# Predictions of a model fitted to DFT (not first-principles results)

According to ML-r²SCAN+rVV10 with HSE06 band edges, the trigonal CaI2 (0001)/monoclinic HfO2 (10-1) interface has a conduction band lineup (film measured from the substrate) of -1.10 eV.

According to ML-r²SCAN+rVV10 with HSE06 band edges, the cubic MgSe2 (110)/tetragonal SnO2 (100) interface has a conduction band lineup (film measured from the substrate) of 2.31 eV.

According to ML-r²SCAN+rVV10 with HSE06 band edges, the hexagonal InN (0001)B/tetragonal PbF4 (001) interface has a conduction band lineup (film measured from the substrate) of -0.48 eV.

According to ML-r²SCAN+rVV10 with HSE06 band edges, P-4m2 CdZnTe2(100) [zincblende (110)] on Fd-3m Si(111) has a conduction band lineup (film measured from the substrate) of -0.09 eV.